1. TaRu deposited on 4H-SiC (000-1): ML-r2SCAN with HSE06 band edges (remark: this method failed a lab check) electron Schottky barrier 1.18 eV